Machine-learning estimates, not calculations

compound	theory	remark	interfacial cleavage energy [J/m2]
Cd(0001)/rutile-structured GeO2(110) interface	ML-estimated r2SCAN+rVV10	this method failed a lab check: a work of adhesion's change between two substrates	0.7
Na(110)/LaGaO3(120) interface	ML-estimated r2SCAN+rVV10	this method failed a lab check: a work of adhesion's change between two substrates	0.92